# Machine-learning estimates (not first-principles results)

ML-r²SCAN run on Mg5In3 in Fmmm finished: shear modulus = 18.2 GPa
ML-DD-r2SCANH with spin-orbit coupling run on ordered ZnTe0.875Se0.125 in F-43m, no. 216 finished: predicted band gap = 2.04 eV
ML-r²SCAN run on ordered Ba0.5Sr0.5Ni3C4O12 in P-1, no. 2 finished: mean electron mass = 18.3 m_e
ML-r2SCAN+rVV10 with HSE06 band edges run on K(110)/Y2O3(110) (bixbyite structure) interface finished: electron barrier = 1.37 eV